Estimates for ideal, clean interfaces

Crystal & Method & Remark & Interface separation energy [J/m^2] \\
\hline
tetragonal TiAl$_{3}$(001)/cubic AlP(100) interface & ML-r²SCAN+rVV10 & this method failed a lab check: work of separation & 2.75 \\